Calculated results with some random noise added

Q: What does approximate HSE06 give for a complex of one H atom in an interstitial position and one Ba atom in place of a host Hf atom at nearest-neighbour separation in monoclinic HfO2 in P21/c?
A: The reaction energy gain for Ba_Hf(-2) + H_i(+1) → Ba_Hf–H_i(-1) is 0.86 eV.